Surrogate-model predictions

With estimated HSE06, we obtain for vacancy-mediated chromium diffusion in SiC (F-43m) (3C, on Si's site, paired with a vacancy of Si, charge +2) a rate-limiting migration barrier of 6.41 eV.
With estimated r2SCAN, we obtain for interstitial Mn [+2] in wurtzite AlN a migration barrier of 2.08 eV.
Calculations on Si migration by the interstitial mechanism in ZnTe (F-43m) (zinc-blende, charge -2) with ML-estimated HSE06 yield a migration barrier of 0.92 eV.
With estimated r2SCAN, we obtain for the +4 state of the interstitial Hf atom in LaAlO3 (R-3c) (rhombohedral) a long-range migration barrier of 2.9 eV.
Calculations on interstitial W, q = +2 in SnO (P4/nmm) (tetragonal) with ML-estimated HSE06 yield a hopping barrier for long-range diffusion of 1.22 eV.
With ML-estimated r2SCAN, we obtain for Sr_Co + V_Co complex in Co (hcp) a migration barrier of 1.51 eV.
With surrogate r2SCAN, we obtain for Na atom at an interstitial site, q = +1 in monoclinic ZrO2 a rate-limiting migration barrier of 2.36 eV.
With ML-estimated r2SCAN, we obtain for Cr_Ag bound to a nearest-neighbour Ag vacancy in Ag (fcc) a long-range migration barrier of 0.7 eV.